Surrogate-model predictions

| Crystal | Method | Remark | Work of separation [J/m²] |
|---|---|---|---|
| hexagonal Os(0001) covered by cubic Ni(111) | ML-r²SCAN+rVV10 | - | 5.09 |
| tetragonal Gd2BiO2(101) covered by tetragonal In(101) | ML-r²SCAN+rVV10 | - | 0.79 |
| film of CoAl(110) on Ru-terminated RuSi(111) | ML-r²SCAN+rVV10 | this method has passed no lab check, and failed one on pairs that react | 3.58 |
| cubic CaO(100) covered by TiSi2(001) [Cmcm] | ML-r²SCAN+rVV10 | this method failed a lab check: work of separation | 0.88 |
| orthorhombic TiSi(110) covered by cubic Pd3Sn(100) | ML-r²SCAN+rVV10 | - | 3.52 |
| orthorhombic Cu2HgSiS4(110) covered by hexagonal TaSi2(10-10) | ML-r²SCAN+rVV10 | this method failed a lab check: work of separation | 1.53 |
| Fm-3m Co2FeAl(111) on R-3m Sr2NBr(0001) | ML-r²SCAN+rVV10 | this method failed a lab check: work of separation | 0.54 |
| hexagonal Ti(10-11) covered by cubic YIr2(111) | ML-r²SCAN+rVV10 | - | 4.49 |